A fitted model's guesses (not calculations).

Formula & Space group & Method & Remark & Estimated electronic band gap [eV] \\
\hline
trigonal Sn2Ga2O3 & P-3 & ML-r2SCAN+rVV10 & - & 0.0 \\
tetragonal Y2Sr2Ge2O & I4/mmm & ML-TASK & - & 0.0 \\
Lu5CdSc5SiO18 & Pc & ML-r2SCAN0 & - & 6.4 \\
La2PrCl3O3 & R-3m & ML-r2SCAN & 4f levels left out & 4.5 \\